Properties predicted by machine learning for real and hypothetical materials.

| Compound | Theory | Remark | Work of separation W_sep [J/m^2] |
|---|---|---|---|
| MgAs4(100) [P41212] covered by InAs(110) [F-43m] | ML-r2SCAN+rVV10 | this method failed a lab check | 0.64 |
| Fm-3m ScAs(100) on Fddd Ag2SO4(011) | ML-r2SCAN+rVV10 | this method failed a lab check | 1.09 |
| InGaP2(001) [P-4m2] [zincblende (100)] covered by InSe(0001) [P63/mmc] | ML-r2SCAN+rVV10 | this method failed a lab check | 0.33 |
| PtS(101) [P42/mmc] covered by WP2(111) [Cmc21] | ML-r2SCAN+rVV10 | this method failed a lab check | 1.84 |
| BaO(100) [Fm-3m] covered by VN(100) [Fm-3m] | ML-r2SCAN+rVV10 | this method failed a lab check | 0.82 |
| La2O2S(0001) [P-3m1] covered by Cu3Al(100) [Pmmn] | ML-r2SCAN+rVV10 | this method failed a lab check | 1.06 |
| CdBr2(0001) [P63mc] [4H polytype] covered by Mo3Ga(100) [Pm-3n] | ML-r2SCAN+rVV10 | this method failed a lab check | 0.68 |
| Pnma LaYO3(100) on Imma Zn2SnO4(010) [spinel (110)], fit 2 | ML-r2SCAN+rVV10 | this method failed a lab check | 2.27 |
| AlGaAs2(100) [P-4m2] [zincblende (110)] covered by BeF2(10-10) [P3121] | ML-r2SCAN+rVV10 | this method failed a lab check | 0.99 |
| SrCO3(101) [Pnma] covered by Ti3Al(0001) [P63/mmc] | ML-r2SCAN+rVV10 | this method failed a lab check | 1.04 |
| CdP2(100) [Pna21] covered by PrOCl(001) [P4/nmm], fit 2 | ML-r2SCAN+rVV10 | this method failed a lab check | 0.35 |
| SrMoO4(001) [I41/a] covered by YGe(010) [Cmcm], fit 2 | ML-r2SCAN+rVV10 | this method failed a lab check | 1.28 |